Estimates for ideal, clean interfaces

## film of I-4 Zr3Te(110) on Fm-3m LaN(100)
ML-predicted r2SCAN+rVV10 results
remark: this method failed a lab check: work of separation
work of separation (WoS): 2.14 J/m^2

## film of I-4 Ni3P(100) on Pca21 PtGeSe(010)
ML-predicted r2SCAN+rVV10 results
remark: this method failed a lab check: work of separation
work of separation (WoS): 1.93 J/m^2

## film of P63/mmc CrSb(10-10) on P-3m1 SrZn2As2(10-11)
ML-predicted r2SCAN+rVV10 results
remark: this method failed a lab check: work of separation
work of separation (WoS): 0.45 J/m^2

## film of Pnnm CuSe2(101) on I4/mmm ZrAl3(001)
ML-predicted r2SCAN+rVV10 results
work of separation (WoS): 2.39 J/m^2

## film of R-3m PtTe(0001) on C2/m CuAl(001)
ML-predicted r2SCAN+rVV10 results
work of separation (WoS): 1.25 J/m^2

## film of C2/m SrBi2O4(100) on Fm-3m Cs2SnCl6(110)
ML-predicted r2SCAN+rVV10 results
work of separation (WoS): 0.18 J/m^2

## film of Cmcm NiB(111) on P4/nmm NdOBr(001)
ML-predicted r2SCAN+rVV10 results
remark: this method failed a lab check: work of separation
work of separation (WoS): 0.29 J/m^2

## film of Pm-3n Cr3Si(110) on Pm-3m TbMg(110)
ML-predicted r2SCAN+rVV10 results
work of separation (WoS): 3.2 J/m^2

## film of P63/mmc MnSb(10-10) on P4mm PbTiO3(100)
ML-predicted r2SCAN+rVV10 results
remark: this method failed a lab check: work of separation
work of separation (WoS): 0.54 J/m^2

## film of Pm-3m NiAl(110) on Fm-3m TbTe(100)
ML-predicted r2SCAN+rVV10 results
work of separation (WoS): 1.32 J/m^2

## Fm-3m Ir(111) on Fd-3m Si(110)
ML-predicted r2SCAN+rVV10 results
remark: this method failed a lab check: work of separation
work of separation (WoS): 4.59 J/m^2

## film of Fm-3m CeO2(110) on Pnma NaMgF3(010)
ML-predicted r2SCAN+rVV10 results
work of separation (WoS): 0.86 J/m^2

## P63/mmc Ti3Al(0001) on P-3m1 MgBe2N2(0001)
ML-predicted r2SCAN+rVV10 results
remark: this method failed a lab check: work of separation
work of separation (WoS): 2.4 J/m^2

## film of Fd-3m ZrMo2(111) on Cmc21 Si2N2O(100)
ML-predicted r2SCAN+rVV10 results
remark: this method failed a lab check: work of separation
work of separation (WoS): 3.89 J/m^2

## film of Fd-3m Ti2C(100) on I-42d CdGeAs2(101)
ML-predicted r2SCAN+rVV10 results
remark: this method failed a lab check: work of separation
work of separation (WoS): 2.08 J/m^2

## Fm-3m Mg2Si(111) on P63/mmc SrIn2P2(0001)
ML-predicted r2SCAN+rVV10 results
work of separation (WoS): 1.08 J/m^2